# Predictions of a model fitted to DFT for materials that may not exist (not first-principles results)

formula	symmetry	system	functional	remark	result
K16Mo7O29	Pm, monoclinic	-	ML-DFT (r2SCAN)	-	Fröhlich α (holes) 25
Y5SiSe4	Immm, orthorhombic	-	ML-DFT (r2SCAN)	probably metallic, and in good metals electrons carry most of the heat	minimum phonon thermal conductivity 0.73 W/m·K
low-pressure Mg3BN3	-	-	ML-r2SCAN + spin-orbit coupling	-	SOC-induced valence-band spin splitting 0.0 meV
In3Ge2	Pm-3m, cubic	-	ML-DFT (r2SCAN)	-	cohesive energy 2.8 eV atom⁻¹
GaCuPd3Pt	P42/nmc	-	ML-DFT (r2SCAN)	-	ΔH_f (incl. SOC) -0.3 eV atom⁻¹
Na3MnCrO8	R3m	-	ML-DFT (r2SCAN)	-	highest longitudinal piezoelectric constant e 0.1 C m⁻²
Au(111) on WC-ended W2C(110) (ζ-Fe2N structure)	-	-	ML-r2SCAN+rVV10	this method failed a lab check	contact angle θ 0 degrees
RaSiO3	P-1	interstitial O	ML-hybrid DFT (HSE06)	further charges may be stable	(0/-) level's depth below the conduction band minimum 3.2 eV
Sr2GdCo2RuO8	P4/mmm, tetragonal	-	ML-DFT (r2SCAN)	probably metallic, and in good metals electrons carry most of the heat	minimum phonon thermal conductivity 1.3 W/m·K
Ti20V4Fe6N5	I-4, tetragonal	-	ML-DFT (r2SCAN)	-	vibrational Helmholtz energy A_vib at 50 K 49 meV atom⁻¹
Zn3AlSb3	C2/c	-	ML-r2SCAN+rVV10	-	imaginary dielectric function ε_2 (interband only) at 2 eV 19
Ag2SiTe2S	Cmc2_1, orthorhombic	V_Ag⁰	ML-DFT (r2SCAN)	-	total magnetic moment change ΔM upon vacancy formation 0.00 μ_B